Predictions of a model fitted to DFT for real and hypothetical materials (not simulated directly).

ML-r2SCAN+rVV10 gives the Cs$_{2}$SI$_{4}$ (010) surface in P2$_{1}$/m, monoclinic (from the bulk band edges) an ionization potential of 5.75 eV. ML-DFT (r2SCAN) gives the PtAu$_{2}$MoO$_{6}$ (10-1) surface in C2, monoclinic (from the bulk band edges) an ionization potential of 6.22 eV. ML-r2SCAN+rVV10 gives the rubidium tetraselenotungstate (021) surface in Pnma, orthorhombic (from the bulk band edges) an ionization potential of 5.05 eV. ML-DFT (r2SCAN) predicts that the NaLiBeF$_{4}$ (001) surface in Pnma, orthorhombic (from the bulk band edges) has an ionization potential of 8.79 eV. ML-hybrid DFT (HSE06) gives AuDy(MoO₄)₂·H₂O(010) in No. 14 (from the bulk band edges) (remark: 4f levels left out) an ionization potential of 7.33 eV. ML-DFT (r2SCAN) gives the (010) surface of Hf7Ti16PbO48 in Cm (from the bulk band edges) an ionization potential of 7.54 eV. ML-hybrid DFT (HSE06) predicts that the La$_{2}$OTe$_{2}$ (101) surface in Pnma, orthorhombic (from the bulk band edges) has an ionization potential of 5.49 eV. ML-hybrid DFT (HSE06) predicts that the (110) surface of BaMoO4 in I41/a (from the bulk band edges) has an ionization potential of 8.19 eV. ML-hybrid DFT (HSE06) predicts that the InAlO$_{3}$ (001) surface in C2/m, monoclinic (from the bulk band edges) has an ionization potential of 8.60 eV. ML-hybrid DFT (HSE06) gives the Rb$_{18}$Cd$_{2}$H$_{3}$Se$_{3}$I$_{13}$ (01-1) surface in P1, triclinic (from the bulk band edges) an ionization potential of 4.71 eV. ML-DFT (r2SCAN) predicts that the (001) face of Ba$_{5}$Sn$_{2}$O$_{9}$(O$_{2}$) in C2/c, monoclinic (from the bulk band edges) has an ionization potential of 3.47 eV. ML-r2SCAN+rVV10 predicts that the (10-17) surface of PbSn6GeS8 in R3 (from the bulk band edges) has an ionization potential of 4.99 eV. ML-r2SCAN+rVV10 predicts that the Ba$_{5}$SeS$_{4}$ (31-2) surface in C2/m, monoclinic (from the bulk band edges) has an ionization potential of 4.57 eV. ML-hybrid DFT (HSE06) predicts that the Rb$_{2}$GeP$_{2}$ (101) surface in Ibam, orthorhombic (from the bulk band edges) has an ionization potential of 3.29 eV. ML-r2SCAN+rVV10 predicts that the Cs$_{2}$MoSe$_{4}$ (001) surface in Pnma, orthorhombic (from the bulk band edges) has an ionization potential of 4.79 eV. ML-DFT (r2SCAN) predicts that the Hf$_{4}$Tl$_{4}$Ag$_{4}$S$_{9}$O$_{3}$ (10-11) surface in R3m, rhombohedral (from the bulk band edges) has an ionization potential of 5.22 eV. ML-r2SCAN+U gives the Sr$_{2}$TiPb$_{2}$F$_{15}$ (20-1) surface in C2, monoclinic (from the bulk band edges) an ionization potential of 8.52 eV. ML-hybrid DFT (HSE06) predicts that the ZnSO$_{3}$·5H$_{2}$O (001) surface in P1, triclinic (from the bulk band edges) has an ionization potential of 7.63 eV. ML-DFT (r2SCAN) predicts that the (201) surface of HfO(SO4)·H2O in P212121 (from the bulk band edges) has an ionization potential of 8.35 eV. ML-hybrid DFT (HSE06) predicts that the Li$_{3}$LaAs$_{2}$ (10-14) surface in R-3m, rhombohedral (from the bulk band edges) has an ionization potential of 3.87 eV. ML-hybrid DFT (HSE06) predicts that the gadolinium metaborate (20-1) surface in P2$_{1}$, monoclinic (from the bulk band edges) has an ionization potential of 8.44 eV. ML-r2SCAN+rVV10 predicts that the CaSrSiO$_{4}$ (10-1) surface in P2$_{1}$/m, monoclinic (from the bulk band edges) has an ionization potential of 4.82 eV. ML-hybrid DFT (HSE06) gives the magnesium rubidium phosphate (110) surface in Pna2$_{1}$, orthorhombic (from the bulk band edges) an ionization potential of 7.29 eV. ML-DFT (r2SCAN) gives the Ti$_{4}$ZnPd$_{3}$F$_{24}$ (001) surface in P1, triclinic (from the bulk band edges) an ionization potential of 8.47 eV. ML-r2SCAN+U gives the Y$_{2}$W$_{2}$O$_{7}$ (011) surface in Imma, orthorhombic (from the bulk band edges) an ionization potential of 4.20 eV. ML-r2SCAN+rVV10 gives the Cu$_{2}$AlGaTe$_{4}$ (02-1) surface in P-1, triclinic (from the bulk band edges) an ionization potential of 4.82 eV. ML-hybrid DFT (HSE06) predicts that the (010) surface of AcAlCu4S5 in Pccn (from the bulk band edges) has an ionization potential of 5.42 eV. ML-hybrid DFT (HSE06) predicts that the BaCu$_{4}$S$_{3}$ (010) surface in Cmcm, orthorhombic (from the bulk band edges) has an ionization potential of 3.02 eV. ML-DFT (r2SCAN) gives the Cu$_{2}$AlO$_{4}$ (110) surface in C2/c, monoclinic (from the bulk band edges) an ionization potential of 6.65 eV. ML-hybrid DFT (HSE06) gives the (30-31) surface of PaP2O6F2 in P-31c (from the bulk band edges) an ionization potential of 6.71 eV. ML-hybrid DFT (HSE06) gives the CsNdHgSe$_{3}$ (130) surface in Cmcm, orthorhombic (from the bulk band edges) (remark: 4f levels left out) an ionization potential of 5.11 eV. ML-DFT (r2SCAN) gives the BaY$_{2}$ZnSe$_{5}$ (112) surface in I4/mcm, tetragonal (from the bulk band edges) an ionization potential of 5.46 eV.